Approximate values from a learned model for possibly hypothetical materials (not simulated directly).

Crystal & Theory & Remark & n-type Schottky barrier [eV] \\
\hline
I4/mmm Pt2Si(100) on I4/mmm Ba3In2O6(001) & ML-r2SCAN+rVV10 with HSE06 band edges & this method failed a lab check & 0.05 \\
Zn2SnO4(010) [Imma] [spinel (110)] covered by K(110) [Im-3m] & ML-r2SCAN+rVV10 with HSE06 band edges & this method failed a lab check & 0.09 \\
Bi2Se3O10(11-1) [C2/c] covered by Ti6O(0001) [P-31c] & ML-r2SCAN+rVV10 with HSE06 band edges & this method failed a lab check & 1.34 \\
GeAsSe(001) [Pnna] covered by MoP(0001) [P-6m2], lattice match 2 & ML-r2SCAN+rVV10 with HSE06 band edges & this method failed a lab check & 1.25 \\
ScF3(100) [Pm-3m] covered by BaMoO3(100) [Pm-3m], lattice match 3 & ML-r2SCAN+rVV10 with HSE06 band edges & this method failed a lab check & 1.58 \\
RuSi(100) [P2_13] covered by MoO2(001) [P4_2/mnm] & ML-r2SCAN+rVV10 with HSE06 band edges & this method failed a lab check & 0.44 \\
Ga2Te5(101) [I4/m] covered by VB2(10-11) [P6/mmm] & ML-r2SCAN+rVV10 with HSE06 band edges & this method failed a lab check & 0.56 \\
Fd-3m Bi2Ru2O7(111) on Fm-3m CaTe(100) & ML-r2SCAN+rVV10 with HSE06 band edges & this method failed a lab check & 1.45 \\
R-3m Ti5Al2C3(0001) on Pnma GeSe(100) & ML-r2SCAN+rVV10 with HSE06 band edges & this method failed a lab check & 0.19 \\
GeO2(10-10) [P3_121] covered by NbGe2(10-10) [P6_222] & ML-r2SCAN+rVV10 with HSE06 band edges & this method failed a lab check & 1.47 \\
LaVO4(010) [P2_1/c] covered by NbN(100) [Fm-3m] & ML-r2SCAN+rVV10 with HSE06 band edges & this method failed a lab check & 0.59 \\
Cu2GeSe3(010) [Cc] covered by TaS2(0001) [P6_3/mmc] & ML-r2SCAN+rVV10 with HSE06 band edges & this method failed a lab check & 0.13 \\
Fm-3m TiN(100) on Ia-3 Dy2O3(110) & ML-r2SCAN+rVV10 with HSE06 band edges & this method failed a lab check; 4f levels left out & 1.35 \\
Mg3Sb2(10-11) [P-3m1] covered by Pt2Si3(10-10) [P6_3/mmc] & ML-r2SCAN+rVV10 with HSE06 band edges & this method failed a lab check & 0.31 \\
TiO2(101) [I4_1/amd] covered by YZn(100) [Pm-3m] & ML-r2SCAN+rVV10 with HSE06 band edges & this method failed a lab check & 0.02 \\
InF3(10-14) [R-3c] covered by Pd(110) [Fm-3m], lattice match 2 & ML-r2SCAN+rVV10 with HSE06 band edges & this method failed a lab check & 1.87 \\
Fd-3m LaNi2(111) on R-3c Ga2O3(0001) & ML-r2SCAN+rVV10 with HSE06 band edges & this method failed a lab check & 0.37 \\
InSb(100) [F-43m] covered by WB(001) [I4_1/amd] & ML-r2SCAN+rVV10 with HSE06 band edges & this method failed a lab check & -0.10 \\
InP(110) [F-43m] covered by Ni3B(010) [Pnma] & ML-r2SCAN+rVV10 with HSE06 band edges & this method failed a lab check & 0.46 \\
Zn2PN3(100) [Cmc2_1] covered by TbMg(110) [Pm-3m] & ML-r2SCAN+rVV10 with HSE06 band edges & this method failed a lab check; 4f levels left out & 1.79 \\
GeSe(001) [Pnma] covered by PtCoO2(01-12) [R-3m], lattice match 2 & ML-r2SCAN+rVV10 with HSE06 band edges & this method failed a lab check & 0.89 \\
SrTiO3(100) [Pm-3m] covered by Nb(100) [Im-3m] & ML-r2SCAN+rVV10 with HSE06 band edges & this method failed a lab check & 0.27 \\
AlGaN2(010) [Pmc2_1] [wurtzite (10-10)] covered by TaS2(0001) [P6_3/mmc] & ML-r2SCAN+rVV10 with HSE06 band edges & this method failed a lab check & 2.96 \\
GaSb(111)A [F-43m] covered by Pd5B2(100) [C2/c] & ML-r2SCAN+rVV10 with HSE06 band edges & this method failed a lab check & 0.56 \\